ML-hybrid DFT (HSE06) gives the (11-20) face of MgAl4As4S [#160] (from the bulk band edges) an ionization energy of 5.8 eV.
ML-hybrid DFT (HSE06) gives the (010) surface of Rb4B9Te9 [P-1] (from the bulk band edges) an ionization energy of 4.6 eV.
an ML model of the study of adsorption in HSE06+D4 (starting from r2SCAN's structures) predicts that the (001) face of NiPd6Cu2 [#69] has an adsorption energy of CO by HSE06+D4 of -1.9 eV.
ML-hybrid DFT (HSE06) gives Pd2ScSb3 [#164] an estimated band gap of 0.0 eV.
ML-DFT (r2SCAN) gives ZnBeTe2 [P-4m2] a static dielectric constant of 9.
ML-r2SCAN with HSE06 band edges gives Nb on Hf's site in Lu4Hf3O12 [P-1] (in the growth that favours it most) (remark: further charges may be stable) a formation energy with Fermi level in mid gap of 0.3 eV.
an ML model of the study of a defect (r2SCAN+rVV10, against HSE06's band edges) gives a silver dopant on an arsenic site (AgAs) in GeAs4Te7 [#164] (remark: further charges may be stable) a defect's formation energy in mid-gap, under the growth that favours it of -0.3 eV.
ML-DFT (r2SCAN) gives a-Si0.86Ga0.07Ge0.07O1.96 (remark: a learned potential made the glass) a static dielectric constant of 4.1.
ML-r2SCAN+rVV10 predicts that 1L-phosphorene/In(101) has a unrelaxed work of separation of 0.5 J/m².
ML-r2SCAN+rVV10 predicts that a-Zn0.73Hf0.14Ga0.13O1.2 (remark: a learned potential made the glass) has a formation energy of -2.0 eV/atom.
ML-DFT (r2SCAN) predicts that Zn3Al2Te6 [#5] has a bulk modulus of 38 GPa.
ML-HSEsol predicts that Zn2NiO3 [P-3m1] has an estimated band gap of 3.2 eV.